A fitted model's guesses for materials that may not exist (not calculations):

formula; space group; case; functional; ionization potential [eV]
CuMn(PO4)F2; P21/c, #14; (0 1 0) facet, from the bulk band edges; ML-r²SCAN+U; 7.26
C8H4FN3O3; P-1, #2; (1 0 1) facet, from the bulk band edges; ML-r²SCAN+rVV10; 6.44
Ca6Y2Te3O18; R-3m; (01-12) surface, from the bulk band edges; ML-r2SCAN meta-GGA; 5.49
KP4O6(N3); P6/mmm; (11-20) surface, from the bulk band edges; ML-r2SCAN meta-GGA; 6.61
manganese sulphate; P2/c, #13; (0 1 0) facet, from the bulk band edges; ML-HSE06 hybrid DFT; 7.72
Mg4Hf3O10; I4/mmm, #139; (1 0 5) facet, from the bulk band edges; ML-r2SCAN meta-GGA; 6.07
chalcopyrite silver aluminum ditelluride; -; (1 1 0) facet, from the bulk band edges; ML-r²SCAN+rVV10; 5.40
Sc2Zn9P6S27; P-1, #2; (0 0 1) facet, from the bulk band edges; ML-r²SCAN+rVV10; 6.46
TlGaBr4; P21/c, #14; (0 0 1) facet, from the bulk band edges; ML-HSE06 hybrid DFT; 7.61
Sr2Ta2O7; P321; (0001) surface, from the bulk band edges; ML-HSE06 hybrid DFT; 5.88
Ge2As2S7; I-4, #82; (1 2 1) facet, from the bulk band edges; ML-r2SCAN meta-GGA; 6.37
LiAlC; F-43m; (100) surface, from the bulk band edges; ML-r2SCAN meta-GGA; 3.77
Mg2B2Te3S2; P-3m1, #164; (0001) facet, from the bulk band edges; ML-HSE06 hybrid DFT; 5.54
Zr(AsO4)F; C2/m, #12; (0 1 0) facet, from the bulk band edges; ML-HSE06 hybrid DFT; 10.15
BaBiVO5; P-1, #2; (0 1 0) facet, from the bulk band edges; ML-r2SCAN meta-GGA; 6.67
TeO3; P21/c; (010) surface, from the bulk band edges; ML-r2SCAN meta-GGA; 9.96
Mn3VO6; Cmc21, #36; (0 1 0) facet, from the bulk band edges; ML-r2SCAN meta-GGA; 5.77
Y2Si4ON6; P21/c, #14; (1 0 2) facet, from the bulk band edges; ML-r2SCAN meta-GGA; 4.36
CdZnS2; R3m; (01-18) surface, from the bulk band edges; ML-HSE06 hybrid DFT; 6.59
MgNb2O4; Pm, #6; (0 0 1) facet, from the bulk band edges; ML-HSE06 hybrid DFT; 3.45
defect chalcopyrite magnesium gallium selenide; -; (1 0 0) facet, from the bulk band edges; ML-HSE06 hybrid DFT; 7.34
TlFe7SeS14; P-1, #2; (0 0 1) facet, from the bulk band edges; ML-HSE06 hybrid DFT; 5.36
CdH10C8O12; P-1, #2; (1 1 0) facet, from the bulk band edges; ML-r2SCAN meta-GGA; 6.48
Li5AlHgGeF14; P-1; (010) surface, from the bulk band edges; ML-r2SCAN meta-GGA; 8.52
MgTa2N4; I-42d; (102) surface, from the bulk band edges; ML-r2SCAN meta-GGA; 5.33
In2SiO4; Fd-3m, #227; (1 1 0) facet, from the bulk band edges; ML-r2SCAN meta-GGA; 5.23
Tl2Zn3Te4; C2/c, #15; (1 1 -1) facet, from the bulk band edges; ML-HSE06 hybrid DFT; 4.95
InAlSe2; I-42d, #122; (1 1 0) facet, from the bulk band edges; ML-r²SCAN+rVV10; 5.32
Ba3InAs3; Cmce, #64; (0 0 1) facet, from the bulk band edges; ML-HSE06 hybrid DFT; 3.25
K2MgSnSe4; I-42m, #121; (1 1 2) facet, from the bulk band edges; ML-HSE06 hybrid DFT; 5.92
SrZn3Ag3Se6O26; C2/m; (20-1) surface, from the bulk band edges; ML-HSE06 hybrid DFT; 8.73
Ra3MnZn2Cu2O8; Immm, #71; (1 2 3) facet, from the bulk band edges; ML-HSE06 hybrid DFT; 4.36